Q: What does ML-r2SCAN give for Cs2AgLi5Se6 (P-4m2, tetragonal)?
A: The ΔHf is -1.10 eV per atom.